KS8Zr5 [C2/m, No. 12] was studied in ML-DFT-r2SCAN, where its bulk modulus K equals 61 GPa.